Estimated by a model fitted to DFT

[ML-estimated r²SCAN+rVV10] Pm-3m RbCaF3(110) on R-3m TlSbTe2(10-14): ideal work of separation (W_sep) = 0.38 J m⁻²
[ML-estimated r²SCAN+rVV10] fcc Ac(100)/bcc Mo(110): ideal work of separation (W_sep) = 2.72 J m⁻²